Estimated by a model fitted to DFT

compound, space group, case, method, result
ferroelectric orthorhombic HfO2, -, Fe interstitial complexed with Hf-site Al (Fe_i–Al_Hf), estimated HSE06 hybrid DFT, binding energy (positive if they attract) (Fermi level at the host's own trapped hole's level) 0.93 eV
4H-SiC, P6_3mc, "Si-vacancy-assisted migration of Si-site N, triply negative", ML-estimated r2SCAN meta-GGA, migration barrier 5.3 eV